Estimates for ideal, clean interfaces

With surrogate r2SCAN+rVV10, we obtain for P6222 TaGe2(0001) on Fm-3m Mg2Si(110) (remark: this method failed a lab check: work of separation) a work of separation of 1.86 J/m².